Properties predicted by machine learning for materials that may not exist (not first-principles results).

Task: estimate the ML-r²SCAN+rVV10 result for the copper indium sulfide (110)/copper scandium oxide (10-10) interface (remark: this method failed a lab check).
Answer: work of interfacial separation 0.76 J m⁻²

Q: What does ML-r²SCAN+rVV10 give for the barium magnesium fluoride (010)/hexagonal cadmium sulfide (11-20) interface (remark: this method failed a lab check)?
A: The work of interfacial separation is 0.41 J m⁻².

Q: What does ML-r²SCAN+rVV10 give for Cmcm CaSO4(001) on F-43m InSb(110) (remark: this method failed a lab check)?
A: The work of interfacial separation is 0.27 J m⁻².

Task: estimate the ML-r²SCAN+rVV10 result for the titanium aluminum carbide 312 (0001)/Bi2OS2(001) interface (remark: this method failed a lab check).
Answer: work of interfacial separation 3.63 J m⁻²